crystal  space group  functional  elastic constant (C66) [GPa]
TmSc₃Ta₂Ge₄  P4/mbm  ML-r²SCAN  89.8
Sc6Ir5Ni  Cmmm  ML-r²SCAN  55.6
Ca2Rh4GaSi3  P-4m2  ML-r²SCAN  62.4
ZrPd9Al2  P4/mmm  ML-r²SCAN  91.9
Zr₂Zn₂Sn  Cmmm  ML-r²SCAN  73.0
LuSbO₄  P4₂/nnm  ML-r²SCAN+U  119.8
ScTiIr₆  P4/mmm  ML-r²SCAN  177.0
La₂ZrSe₅  Pnma  ML-r²SCAN  39.3
Sc₄BiAl₂S  P2/m  ML-r²SCAN  50.1
Mg₇InSi₂  I4/mmm  ML-r²SCAN  32.8
V5Nb4Rh  P4/mmm  ML-r²SCAN  34.2
HoPSe₄  I4₁/acd  ML-r²SCAN  20.3
MoRh2Pt  Ama2  ML-r²SCAN  107.0
Ac₄LaIn₅O₁₅  C2/m  ML-r²SCAN+U  60.5
Sr₂CNiSn₄  Amm2  ML-r²SCAN  39.5
Ag₃Al₂GaS₆  C2  ML-r²SCAN+rVV10 and r²SCAN  25.8
Hf₃Sc₄Ni₂P₈  Pnma  ML-r²SCAN  86.6
C26H32Cd2N6O12  P-1  ML-r²SCAN+rVV10  8.9
Y₅La₄Te  I4/m  ML-r²SCAN+rVV10  22.8
Ag₂AlRuF₈  P1̄  ML-r²SCAN  17.9
MoPt₂Cu  P4/mmm  ML-r²SCAN  84.9
Sr₂ScGaO₅  Imma  ML-r²SCAN  66.5
Ba2AlAgN4  C2  ML-r²SCAN  25.6
Hf₂AuGa  P4/mmm  ML-r²SCAN  53.2